Learned estimates of DFT results for materials that may not exist

VB$_2$/Si(110) Schottky contact, with Sb segregation by ML-DFT (r2SCAN) -> interface energy 1.47 J/m²
film of Au(111) [Fm$\bar{3}$m] on Rb$_2$S(111) [Fm$\bar{3}$m] by ML-r2SCAN+rVV10 with HSE06 band edges (remark: this method failed a lab check) -> electron barrier 2.35 eV
MgBe$_2$SeS$_2$ (space group #194), (20$\bar{2}$1) face by ML-DFT (r2SCAN) -> surface energy 0.53 J/m2
barium manganese niobate (Ba$_3$MnNb$_2$O$_9$) (space group #164), (01$\bar{1}$2) face, from the bulk band edges by ML-r2SCAN+U -> ionization energy 4.38 eV